PtAg₃ [Pm3̄m, no. 221] was studied in ML-r2SCAN, where its electron-phonon resistivity at 300 K equals 2.72 μΩ cm.
Zr₄GeC₃ [P6₃/mmc, no. 194] was studied in ML-r2SCAN, where its electron-phonon resistivity at 300 K equals 24.5 μΩ cm.
CoPd₆Te [Fm3̄m, no. 225] was studied in ML-PBEsol, where its electron-phonon resistivity at 300 K equals 47 μΩ cm.
Cr₂ReC [C2, no. 5] was studied in ML-r2SCAN, where its electron-phonon resistivity at 300 K equals 53 μΩ cm.